These calculated values have been blurred a little, so none is exact

diamond cubic Si (Fd-3m), Ge on Si's site next to N on Si's site / approximate HSE / transition level below conduction band (0/-1) 0.27 eV